Machine-learning estimates, not calculations

With ML-predicted HSE06, we obtain for the Cu-F pair (Cu_i–F_i) in monoclinic HfO2 a binding energy (positive if they attract) (Cu_i(+2) + F_i(0) → Cu_i–F_i(+2)) of 0.57 eV.